# Estimates from a network trained on simulations for known or invented materials (not first-principles results)

With ML-r2SCAN, we obtain for La4Mg3TlCo5 in P4/nmm an unscreened Drude plasma energy of 2.04 eV.

With ML-r2SCAN, we obtain for tetragonal CaRh<sub>2</sub>Al<sub>4</sub> in I4/mcm, #140 an unscreened Drude plasma energy of 4.14 eV.

Calculations on orthorhombic SrCa<sub>2</sub>Pd<sub>4</sub>As<sub>4</sub> in Pmmm, #47 with ML-r2SCAN yield an unscreened Drude plasma energy of 3.39 eV.

With ML-r2SCAN, we obtain for orthorhombic Y<sub>6</sub>Rh<sub>5</sub>Sb in Immm, #71 an unscreened Drude plasma energy of 3.37 eV.

With ML-r2SCAN, we obtain for tetragonal ZrZn<sub>2</sub> in I4/mmm, #139 an unscreened Drude plasma energy of 4.31 eV.

Calculations on rhombohedral Ba<sub>8</sub>CoTe<sub>8</sub>Pt<sub>6</sub>Au in R-3m, #166 with ML-r²SCAN+rVV10 yield an unscreened Drude plasma energy of 1.75 eV.

Calculations on tetragonal TiIrAg in I4mm, #107 with ML-r2SCAN yield an unscreened Drude plasma energy of 2.82 eV.

With ML-r2SCAN, we obtain for monoclinic CuPd<sub>2</sub>Ga<sub>8</sub> in C2/m, #12 an unscreened Drude plasma energy of 5.53 eV.